{"formula": "Sr4Li2MnCrH12", "sg": "Pnma", "xc": "ML-r2SCAN + SOC", "k-linear conduction-band spin-splitting coefficient [eV Å]": 0.000}